Estimates from a network trained on simulations for known or invented materials (not simulated directly)

We ran ML-r²SCAN on Cu3ZrCa2 (Cmmm) and found that its Curie Weiss temperature is 58 K.